- Ca3La2Ag9Pb14 [P3m1]: ML-r2SCAN total DOS at the Fermi energy 0.36 per eV per atom
- MgZnBeS3 [Cc]: ML-r2SCAN+rVV10 shifted to the HSE06 gap n_c(589 nm) 2.2